Estimates for ideal, clean interfaces

Q: What does ML-r2SCAN+rVV10 give for rhombohedral B<sub>6</sub>As(01-12) on α-CaF<sub>2</sub>(110)?
A: The work of separation is 1.16 J/m².

Task: estimate the ML-r2SCAN+rVV10 result for hexagonal GaN(11-20) on tetragonal SrWO<sub>4</sub>(001).
Answer: work of separation 1.5 J/m²

Task: estimate the ML-r2SCAN+rVV10 result for cubic MgAu(111) on tetragonal TiAl(110).
Answer: work of separation 2.44 J/m²

Q: What does ML-r2SCAN+rVV10 give for cubic Mo<sub>3</sub>Ga(111) on tetragonal LaOF(101) (remark: this method failed a lab check: work of separation)?
A: The work of separation is 1.96 J/m².

Task: estimate the ML-r2SCAN+rVV10 result for R-3 CaMgC2O6(10-14) on R-3 MgPdF6(01-12).
Answer: work of separation 0.61 J/m²

Task: estimate the ML-r2SCAN+rVV10 result for hexagonal Re(10-11) on fcc Cu(100).
Answer: work of separation 4.21 J/m²

Task: estimate the ML-r2SCAN+rVV10 result for Cmc21 Gd3GaO6(110) on Fd-3m Ca2Nb2O7(110).
Answer: work of separation 1.13 J/m²

Q: What does ML-r2SCAN+rVV10 give for orthorhombic SrSi<sub>6</sub>N<sub>8</sub>(010) on rhombohedral AlF<sub>3</sub>(01-12)?
A: The work of separation is 1.59 J/m².

Task: estimate the ML-r2SCAN+rVV10 result for rhombohedral KLuS<sub>2</sub>(0001) on trigonal TiS<sub>2</sub>(0001).
Answer: work of separation 0.41 J/m²

Task: estimate the ML-r2SCAN+rVV10 result for hexagonal MnAs(10-10) on bct In(110).
Answer: work of separation 1.15 J/m²

Q: What does ML-r2SCAN+rVV10 give for cubic Ir(111) on orthorhombic FeP<sub>2</sub>(010) (remark: this method failed a lab check: work of separation)?
A: The work of separation is 4.27 J/m².

Q: What does ML-r2SCAN+rVV10 give for orthorhombic PtGe(101) on cubic CuCl(110) (remark: this method failed a lab check: work of separation)?
A: The work of separation is 0.96 J/m².

Task: estimate the ML-r2SCAN+rVV10 result for I-4 Zr3Te(110) on Cmcm Pd3Te2(010).
Answer: work of separation 3.75 J/m²

Task: estimate the ML-r2SCAN+rVV10 result for hexagonal MgB<sub>2</sub>(10-11) on cubic SnTe(110) (remark: this method failed a lab check: work of separation).
Answer: work of separation 1.23 J/m²

Task: estimate the ML-r2SCAN+rVV10 result for Cmcm YGe3(010) on P213 ZrOS(110) (remark: this method failed a lab check: work of separation).
Answer: work of separation 1.65 J/m²

Task: estimate the ML-r2SCAN+rVV10 result for monoclinic Ga<sub>2</sub>Se<sub>3</sub>(010) on monoclinic Cu<sub>2</sub>GeSe<sub>3</sub>(010).
Answer: work of separation 1.03 J/m²